Surrogate-model predictions

## Pbam Ti9Se2(010) on Fm-3m ZrN(100)
surrogate r2SCAN+rVV10 results
interface separation energy: 1.99 J/m2

## Ta2Se(001)/tetragonal BaTiO3(110) stack
surrogate r2SCAN+rVV10 results
remark: this method failed a lab check: work of separation
interface separation energy: 0.43 J/m2